Estimates from a network trained on simulations (not calculations):

crystal  space group  theory  result
Ti3Cd2C2  R-3m  ML-r²SCAN  bulk modulus B0 129 GPa
Pb3MgS4  P4/mmm, no. 123  ML-HSE06, on the structure from r2SCAN+rVV10  ion-clamped dielectric constant from the HSE06 hybrid functional 11.5
Ag3SnTe3  P2_1/c, no. 14  ML-r²SCAN  electronic part of the relative permittivity at the r²SCAN level 13.1
NiPd(0001) slab  R-3m, no. 166  ML-r²SCAN  adsorption energy E_ads of H at the r2SCAN level -0.37 eV